Crystal & Symmetry & Case & Theory & Remark & Defect formation energy at mid-gap under the most favorable growth conditions [eV] \\
\hline
rhombohedral HgMgSeS & R3m & In replacing Mg & an ML model of the study of a defect (r2SCAN+rVV10, against HSE06's band edges) & further charges may be stable & -0.15 \\